Approximate values from a learned model for real and hypothetical materials (not calculations):

Ir(001) in contact with B-terminated HfB2(0001) (aluminium diboride type) by ML-r²SCAN+rVV10 (remark: this method failed a lab check) => W_sep 5.67 J/m2